SrSn0.25Ti0.75O3/SrTiO3 on Ba0.5Ca0.5TiO3(001) by an ML model of a dielectric-dependent hybrid + SOC (remark: this method failed a lab check) -> conduction band lineup (SrTiO3 measured from SrSn0.25Ti0.75O3) -0.04 eV
CuGa2O4 [I41/amd] by ML-hybrid DFT (HSE06) -> predicted energy gap 3.14 eV
InP [No. 186], point defect Mg_In by ML-DD-RSH-CAM (remark: further charges may be stable) -> acceptor ionization energy (0/−) 0.04 eV
Ba10Li2Fe5Ag3O30 [No. 11] by ML-DFT (r2SCAN) (remark: without LO-TO splitting) -> highest Γ-point phonon frequency 777 cm^-1